{"compound": "Co2Nb2W3Hf4N13", "space_group": "No. 156", "method": "ML-GGA-PBEsol", "estimated band gap [eV]": 0.00}
{"compound": "TiN(001) in contact with ZrO2(111) (baddeleyite type)", "method": "ML-r2SCAN+rVV10 with HSE06 band edges", "n-type SBH [eV]": 0.75}
{"compound": "Si3RuO8", "space_group": "No. 71", "system": "O vacancy diffusion, path: the easiest", "method": "ML-r2SCAN on a learned potential's paths", "E_mig [eV]": 1.92}
{"compound": "ZrMn2B6 (zirconium manganese boride)", "space_group": "No. 191", "method": "ML-r²SCAN", "K_0 [GPa]": 221}
{"compound": "(0001) DyMg2SbO6 surface", "space_group": "No. 148", "method": "ML-r²SCAN", "surface energy γ [J/m²]": 1.40}
{"compound": "a-Se0.5Si0.31Ge0.14P0.05", "method": "ML-r2SCAN+rVV10", "remark": "a learned potential made the glass", "modulus of elasticity in tension [GPa]": 26.1}
{"compound": "anti-ThCr2Si2-type Gd2BiO2(001) contact to zircon-type ZrSiO4(110)", "method": "ML-r2SCAN+rVV10 with HSE06 band edges", "remark": "this method failed a lab check; 4f levels left out", "n-type SBH [eV]": 1.31}
{"compound": "interface of β-AlGaO3 with β-In0.5Al1.5O3 grown on β-AlIn0.25Ga0.75O3(−201)", "method": "an ML model of a dielectric-dependent hybrid + spin-orbit coupling", "remark": "this method failed a lab check", "CBO (β-Al1.5In0.5O3 relative to β-AlGaO3) [eV]": 0.16}
{"compound": "interface of Sn0.125Ge0.875 with Ge0.5Si0.5 grown on Si0.5625Ge0.4375(110)", "method": "ML-HSE06 + spin-orbit coupling", "remark": "this method failed a lab check", "CBO (Si0.5Ge0.5 relative to Ge0.875Sn0.125) [eV]": 0.20}
{"compound": "amorphous aluminum strontium oxynitride (Sr/(Al+Sr) = 0.35, N/(N+O) = 0.27)", "method": "ML-r2SCAN with HSE06's shift", "remark": "a learned potential made the glass; this method failed a lab check", "estimated Tauc optical gap [eV]": 3.95}
{"compound": "amorphous Zr72Ni9P11Pb8", "method": "ML-r²SCAN", "remark": "a learned potential made the glass; the modulus is about 15% above a fully relaxed glass's", "modulus of elasticity in tension [GPa]": 87}
{"compound": "BaLiAs", "space_group": "P-62m", "system": "(10-10) surface", "method": "ML-r²SCAN", "surface energy γ [J/m²]": 0.64}
{"compound": "La2Ni3/AlP(001) Schottky contact", "method": "ML-r²SCAN", "interface energy E_int [J/m²]": -1.15}
{"compound": "Al3Pd/amorphous Al2O3 stack", "method": "ML-r²SCAN", "remark": "a learned potential made the glass", "unrelaxed work of separation [J/m²]": 1.61}
{"compound": "YScPa2O8 (yttrium scandium protactinium oxide)", "space_group": "No. 123", "system": "Pa vacancy diffusion, ion charge: 2, path: the easiest", "method": "ML-r2SCAN on a learned potential's paths", "E_mig [eV]": 3.29}
{"compound": "GaAs0.6875Sb0.3125/In0.0625Al0.25Ga0.6875As0.4375Sb0.5625 on In0.375Al0.625As(001)", "method": "ML-HSE06 + spin-orbit coupling", "remark": "this method failed a lab check", "CBO (In0.0625Al0.25Ga0.6875As0.4375Sb0.5625 relative to GaAs0.6875Sb0.3125) [eV]": 0.37}